crystal	space group	functional	elastic constant (C66) [GPa]
ZnY₂Te₄	I4̄	ML-r²SCAN+rVV10	19.5
TaZn₈	I4/mmm	ML-r2SCAN	39.1
TaPd₄Au₃	C2/m	ML-r2SCAN	80.5
La5Ni11	Fmm2	ML-r2SCAN	26.5
Ba2ZnGe2O7	P-421m	ML-r2SCAN	39.7
ZrHf2C3	I422	ML-r2SCAN	184.2
Y8Al3Cu3Sn2	P21/c	ML-r2SCAN	43.3
Y₂ScNb₃	P4/mmm	ML-r2SCAN	25.8
SrLa₃Cu₂O₈	Amm2	ML-r²SCAN+U	78.6
Y3Rh2Si4	C2/m	ML-r2SCAN	85.6
Ag₂Ge₂B₃MoRh₅	P2/c	ML-r2SCAN	69.7
Y₂Mg₁₁Si	P4/nmm	ML-r2SCAN	37.2